Estimates, from a fitted model

# ML-estimated Debye temperature [kelvins]; ML-estimated bulk modulus [GPa]; ML-estimated melting point [kelvin]; ML-estimated thermal conductivity [W/(m K)]
CuIr2Te3.9S0.1: 160, 80, 1232, 3.4
EuCoBi2: 169, 54, 1195, 7.2
SeCo2: 291, 110, 1216, 3.8
MnGe₂: 390, 90, 1030, 11
PrZr5Pb3: 240, 90, 1873, 6.8
YB2Ru2: 386, 180, 2055, 25
LuH7C6O8: 311, 21, 585, 2.1
ScTaNb: 205, 120, 1942, 17
GdFe₂Pd₂: 251, 120, 1445, 19
Pb₀.₃Sn₀.₈₇Se₀.₁₃Te₀.₇: 173, 37, 853, 0.76
EuIr₂Zn₂: 222, 120, 1514, 22
K3Co2O4 (Fddd): 288, 44, 1174, 2.7
PrCo3O2 (P4332): 371, 150, 1679, 3.2
Co₀.₉₂Sn₀.₀₈: 409, 170, 1508, 37
Ba0.4K0.6Fe2As2: 271, 55, 1439, 2.6
TiIrGa: 299, 190, 1738, 6.6